Surrogate-model predictions

Task: estimate the ML-r2SCAN+rVV10 result for rhombohedral PdCoO2(0001) covered by cubic Rh2P(100).
Answer: work of separation 4.45 J/m²

Task: estimate the ML-r2SCAN+rVV10 result for P6/mmm YGa2(0001) on Fm-3m ZrO2(110) (remark: this method failed a lab check: work of separation).
Answer: work of separation 2.19 J/m²

Q: What does ML-r2SCAN+rVV10 give for cubic Yb(100) covered by trigonal Ta2N(0001)?
A: The work of separation is 2.78 J/m².

Task: estimate the ML-r2SCAN+rVV10 result for P-3m1 TiSe2(0001) on P63/mmc Os(10-10).
Answer: work of separation 1.48 J/m²

Q: What does ML-r2SCAN+rVV10 give for rhombohedral CsGeI3(11-20) covered by hexagonal WSe2(0001)?
A: The work of separation is 0.19 J/m².

Q: What does ML-r2SCAN+rVV10 give for monoclinic As2Se3(010) covered by cubic V(100) (remark: this method failed a lab check: work of separation)?
A: The work of separation is 3.67 J/m².

Q: What does ML-r2SCAN+rVV10 give for R3c BiFeO3(11-20) on P21/c LaTaO4(100)?
A: The work of separation is 1.58 J/m².

Q: What does ML-r2SCAN+rVV10 give for cubic RuSi(100) covered by rhombohedral CuAlO2(11-20)?
A: The work of separation is 1.43 J/m².

Task: estimate the ML-r2SCAN+rVV10 result for cubic LaZn(110) covered by tetragonal Ni3P(110).
Answer: work of separation 2.71 J/m²

Task: estimate the ML-r2SCAN+rVV10 result for cubic Ta(110) covered by orthorhombic YGe(111).
Answer: work of separation 3.25 J/m²

Task: estimate the ML-r2SCAN+rVV10 result for hexagonal YB2(10-11) covered by cubic TiIr3(111).
Answer: work of separation 4.17 J/m²

Q: What does ML-r2SCAN+rVV10 give for rhombohedral MgB9N(0001) covered by rhombohedral MgPdF6(01-12)?
A: The work of separation is 3.74 J/m².